Al7B25Sc2Ti4 (space group P-1, no. 2) by ML-r2SCAN → ε″ (interband, 1 eV) 24.5
IrLaMg2Sn (space group I4mm, no. 107) by ML-r2SCAN → universal anisotropy index A^U 0.49
Ba3TmOs2O9 (space group P63/mmc) by ML-r2SCAN → Debye-averaged speed of sound 2.98 km/s
Cu2LaO2 (space group I4_1/amd, no. 141), (100)-oriented surface, from the bulk band edges by ML-HSE06 → electron affinity χ 2.01 eV